Formula & Space group & Case & Functional & Remark & Result \\
\hline
trigonal Te₃OsTc₂ (10-13) & P-3m1, no. 164 & - & ML-DFT-r2SCAN & - & surface energy 0.40 J/m² \\
interface between RhTe and CdS (10-10) & - & - & ML-r²SCAN with HSE06 band edges & this method failed a lab check & electron barrier 0.58 eV \\
a-HfO₂ with a CrSb metal gate & - & - & ML-DFT-r2SCAN & a learned potential made the glass & unrelaxed work of separation 0.53 J/m² \\
LiScPo2 & P-3m1 & Sc vacancy, in the growth that favours it most & ML-r²SCAN with HSE06 band edges & further charges may be stable & formation energy with Fermi level in mid gap 0.62 eV \\
Li5I4Cl & R3m & - & ML-r²SCAN+rVV10 & - & mean electron mass 0.43 electron masses \\
tetragonal As₂Sc₈Ni₇Sb₈S₂ & P-4m2, no. 115 & - & ML-DFT-PBEsol & - & predicted band gap 0.00 eV \\
tetragonal CsPd₂As₂ & I4/mmm, no. 139 & - & ML-DFT-r2SCAN & - & energy of formation -0.50 eV per atom \\
orthorhombic Sc₂SnS₄ & Pnma, no. 62 & - & ML-DFT-r2SCAN & - & hole mass 0.92 m_e \\